Machine-learning estimates, not calculations

With ML-predicted r2SCAN+rVV10, we obtain for I-42d MgSiAs2(101) on I4/m Ga2Te5(121) a work per unit area to separate the interface into two free surfaces of 0.7 J/m^2.
With ML-predicted r2SCAN+rVV10, we obtain for Co₂AlSi₂ (112̄0)/PbTe (110) (remark: this method failed a lab check: work of separation) a work per unit area to separate the interface into two free surfaces of 1.24 J/m^2.
Calculations on orthorhombic BiVO₄ (010)/AlGa₃N₄ (010) [wurtzite (11-20)] with ML-predicted r2SCAN+rVV10 yield a work per unit area to separate the interface into two free surfaces of 1.72 J/m^2.
Calculations on Ni₂In₃ (0001)/Pa (101) with ML-predicted r2SCAN+rVV10 yield a work per unit area to separate the interface into two free surfaces of 3.06 J/m^2.
With ML-predicted r2SCAN+rVV10, we obtain for HoTl (110)/Gd₂BiO₂ (001) a work per unit area to separate the interface into two free surfaces of 2.2 J/m^2.
Calculations on TiO (201)/t-HfO₂ (001) with ML-predicted r2SCAN+rVV10 (remark: this method failed a lab check: work of separation) yield a work per unit area to separate the interface into two free surfaces of 1.82 J/m^2.
Calculations on ScB₂ (112̄0)/Ni₃Ge (100) with ML-predicted r2SCAN+rVV10 yield a work per unit area to separate the interface into two free surfaces of 5.43 J/m^2.
Calculations on TaB₂ (101̄1)/Na (110) with ML-predicted r2SCAN+rVV10 yield a work per unit area to separate the interface into two free surfaces of 1.23 J/m^2.
Calculations on Mo₂C (110) (ζ-Fe2N type) with a Zr (0001) overlayer with ML-predicted r2SCAN+rVV10 (remark: this method has passed no lab check, and failed one on pairs that react) yield a reversible work per unit area to separate the interface into two free surfaces of 4.81 J/m^2.
Calculations on MnAl (001)/NiAl (110) with ML-predicted r2SCAN+rVV10 yield a work per unit area to separate the interface into two free surfaces of 3.51 J/m^2.
Calculations on Pm-3n Nb3Au(100) on C2221 Y3TaO7(010) with ML-predicted r2SCAN+rVV10 (remark: this method failed a lab check: work of separation) yield a work per unit area to separate the interface into two free surfaces of 1.89 J/m^2.
With ML-predicted r2SCAN+rVV10, we obtain for TaON (100)/CdF₂ (110) a work per unit area to separate the interface into two free surfaces of 1.36 J/m^2.
Calculations on Bi₂O₃ (010) (bismite type) with a Mo (110) overlayer with ML-predicted r2SCAN+rVV10 (remark: this method failed a lab check: a work of adhesion's change between two substrates) yield a reversible work per unit area to separate the interface into two free surfaces of 1.52 J/m^2.
Calculations on Nb₃Te (110)/Tc (101̄0) with ML-predicted r2SCAN+rVV10 yield a work per unit area to separate the interface into two free surfaces of 4.96 J/m^2.
With ML-predicted r2SCAN+rVV10, we obtain for CoGa₃ (001)/VRh₃ (100) a work per unit area to separate the interface into two free surfaces of 4.55 J/m^2.
Calculations on P6/mmm NdGa2(10-11) on Pnnm OsSb2(010) with ML-predicted r2SCAN+rVV10 (remark: this method failed a lab check: work of separation) yield a work per unit area to separate the interface into two free surfaces of 1.76 J/m^2.
Calculations on Pt (100)/ZnGa₂S₄ (100) with ML-predicted r2SCAN+rVV10 (remark: this method failed a lab check: work of separation) yield a work per unit area to separate the interface into two free surfaces of 1.93 J/m^2.
Calculations on Y₅Si₃ (0001)/SrMg₂Sb₂ (0001) with ML-predicted r2SCAN+rVV10 (remark: this method failed a lab check: work of separation) yield a work per unit area to separate the interface into two free surfaces of 2.13 J/m^2.
With ML-predicted r2SCAN+rVV10, we obtain for TaN (110) (rock salt structure) with a Ti (0001) overlayer (remark: this method has passed no lab check, and failed one on pairs that react) a reversible work per unit area to separate the interface into two free surfaces of 4.75 J/m^2.
Calculations on HfSi (001)/LaCd (110) with ML-predicted r2SCAN+rVV10 yield a work per unit area to separate the interface into two free surfaces of 2.16 J/m^2.
With ML-predicted r2SCAN+rVV10, we obtain for PtAs₂ (100)/cubic GeTe (100) a work per unit area to separate the interface into two free surfaces of 1.43 J/m^2.
Calculations on I4/mmm Gd2BiO2(101) on P-6m2 MoP(10-10) with ML-predicted r2SCAN+rVV10 yield a work per unit area to separate the interface into two free surfaces of 1.31 J/m^2.
With ML-predicted r2SCAN+rVV10, we obtain for B-terminated ZrB₂ (0001) (aluminium diboride type) with a Nb (110) overlayer (remark: this method has passed no lab check, and failed one on pairs that react) a reversible work per unit area to separate the interface into two free surfaces of 6.99 J/m^2.
With ML-predicted r2SCAN+rVV10, we obtain for Co₂Si (001)/V₂C (110) a work per unit area to separate the interface into two free surfaces of 5.62 J/m^2.
With ML-predicted r2SCAN+rVV10, we obtain for PrAlO₃ (0001)/Sr₂Ge (100) a work per unit area to separate the interface into two free surfaces of 1.14 J/m^2.
Calculations on Rh (100)/NbRu (101) with ML-predicted r2SCAN+rVV10 yield a work per unit area to separate the interface into two free surfaces of 5.47 J/m^2.
With ML-predicted r2SCAN+rVV10, we obtain for Fm-3m Yb(100) on Fd-3m MgAl2O4(100) (remark: this method failed a lab check: work of separation) a work per unit area to separate the interface into two free surfaces of 2.04 J/m^2.
With ML-predicted r2SCAN+rVV10, we obtain for MgF₂ (101)/Cu₃AsS₄ (010) a work per unit area to separate the interface into two free surfaces of 0.26 J/m^2.
With ML-predicted r2SCAN+rVV10, we obtain for YCo₅ (0001)/Ho (0001) a work per unit area to separate the interface into two free surfaces of 4.03 J/m^2.
With ML-predicted r2SCAN+rVV10, we obtain for Fd-3m LaNi2(110) on Fm-3m Pd(100) a work per unit area to separate the interface into two free surfaces of 3.86 J/m^2.
With ML-predicted r2SCAN+rVV10, we obtain for P4/nmm InBi(001) on Cmcm NiB(111) a work per unit area to separate the interface into two free surfaces of 0.8 J/m^2.
With ML-predicted r2SCAN+rVV10, we obtain for Cs (110)/GdTaO₄ (010) (remark: this method failed a lab check: work of separation) a work per unit area to separate the interface into two free surfaces of 0.85 J/m^2.